Estimates, from a fitted model

Re: ML-estimated electron affinity of Mg2SbN3 (P6_3mc)
It's 3.07 eV.
Under ambient conditions, PdCl4 has an ML-estimated electron affinity χ of 5.9 eV.